Estimates, from a fitted model

Columns: ML-estimated energy gap [eV]; ML-estimated formation enthalpy [eV/atom]; ML-estimated volume per atom [Å^3]
SrCu2SiS4 is 3.05, -1.09, 20
copper gallium indium selenide (CuGa0.26In0.74Se2) is 1.13, -0.53, 24
molybdenum tungsten selenide (Mo0.04W0.96Se2) is 1.57, -0.65, 20
MnHf2(SN)2 (C2/m) is 1.98, -1.62, 16.5
K3Bi6ClO10 is 2.86, -1.45, 19.8
LuNdO3 is 5.43, -3.83, 14.2
La2MgVO6 is 1.05, -3.35, 12.0
Eu3ScI6Br3 is 2.42, -1.92, 37